Estimates, from a fitted model

# ML-estimated thermal conductivity [W m⁻¹ K⁻¹]; ML-estimated energy of formation [eV per atom]; ML-estimated average atomic volume [Å³ per atom]; ML-estimated hardness [GPa]
Cmc21 La0.12Sr1.88Nb2O7 | 1.13 -3.20 13.77 6.8
ErNiSb0.94Bi0.06 | 3.40 -0.94 20.7 5.4
H2O2Sr | 8.1 -2.01 11.96 2.5
Li0.52Ag0.48InSe2 | 1.36 -0.72 26.4 1.6
H4K2O6W | 1.12 -1.69 13.40 1.4
BiBr2CuSe | 0.69 -0.53 26.0 0.9
BiBr5Rb2 | 0.312 -1.38 36.7 0.43
Lu2N3 | 6.6 -1.49 13.00 16
BCuLaMo | 11.4 -0.24 16.98 6.8
O8Sc3Si2 | 7.8 -3.62 11.32 11
Ba2Dy3In5S14 | 0.84 -1.56 23.5 3.0
As2Cd2Zn | 1.41 -0.18 22.8 1.8
KO8SmW2 | 2.64 -2.71 13.59 4.4
BiMgS | 2.38 -0.86 25.5 1.5
CoGe2Y2 | 2.59 -0.82 19.77 6.7
TaRuSi0.25Ge0.75 | 4.16 -0.52 14.98 9
Ba0.86Sr0.14F2 | 3.23 -4.18 19.11 1.4
Ta3Ni0.01Au0.99 | 10.9 -0.07 17.68 7.0
KNi2P2 | 18.2 -0.58 18.52 3.8
CeAgN2 | 6.7 -0.86 14.47 6.2
Ca5Ga2Sb6 | 1.38 -0.85 28.9 2.8
Bi2EuO4 | 1.56 -1.95 17.66 3.1
PS2Tl | 1.13 -0.33 25.1 0.55
Ga1.97Cu0.03O3 | 12.4 -2.24 10.44 13